Surrogate-model predictions for possibly hypothetical materials

ML-r²SCAN+rVV10 with HSE06 band edges gives the Sr3BiN(100)/cubic CuI(110) heterojunction a valence offset (film less substrate) of 1.5 eV.